ML-r²SCAN+rVV10 with HSE06 band edges gives monolayer MoSi₂N₄ on a TaC(100) electrode (remark: this method failed a lab check) an electron barrier of 0.01 eV.

an ML model of the study of a defect (r²SCAN, against HSE06's band edges) predicts that an Agᵢ center in GaN (P6₃mc) (remark: further charges may be stable) has a defect's formation energy in mid-gap, under the growth that favours it of 6.78 eV.

ML-r²SCAN+rVV10 predicts that monolayer Bi2Te3 on Au(111) has a unrelaxed work of separation of 0.75 J/m².

ML-DFT-HSE06 predicts that Mo₂Sr₃O₆Cl₂ (R-3m) has an electronic permittivity of 3.97.